ML-r2SCAN meta-GGA gives Pt₁₆Ga₈Na₇KC₁₆ (space group No. 215) a shear sound velocity of 2.29 km s⁻¹.

ML-r2SCAN+rVV10 gives Si₄H₈CuN₄O₈ (space group No. 15) a shear sound velocity of 2.92 km s⁻¹.

ML-r2SCAN meta-GGA predicts that the magnesium indium rhodium germanide MgInRhGe₂ (space group No. 12) has a shear sound velocity of 2.16 km s⁻¹.

ML-r2SCAN meta-GGA gives Mg₃HgP₄Pd₂₀ (space group No. 167) a shear sound velocity of 2.13 km s⁻¹.

ML-r2SCAN meta-GGA predicts that InSc₂Mg₂ intermetallic (space group No. 63) has a shear sound velocity of 2.85 km s⁻¹.

ML-r2SCAN meta-GGA gives LiHfPtAl (space group P63mc) a shear sound velocity of 2.63 km s⁻¹.

ML-r2SCAN meta-GGA gives Ca₅Zn₅Mg intermetallic (space group No. 187) a shear sound velocity of 2.22 km s⁻¹.

ML-r2SCAN meta-GGA predicts that the zirconium scandium silicide ZrScSi₄ (space group No. 38) has a shear sound velocity of 4.69 km s⁻¹.

ML-r2SCAN+U predicts that NiSe₃O₉ (space group No. 9) has a shear sound velocity of 2.14 km s⁻¹.

ML-r2SCAN meta-GGA predicts that the zirconium zinc bismuth arsenide Zr₂ZnBiAs (space group No. 123) has a shear sound velocity of 2.23 km s⁻¹.

ML-r2SCAN meta-GGA gives Ta₃Mn₂Pt intermetallic (space group No. 123) a shear sound velocity of 2.43 km s⁻¹.

ML-r2SCAN meta-GGA gives Y4Ni7Ge2P3 (space group Fmmm) a shear sound velocity of 3.18 km s⁻¹.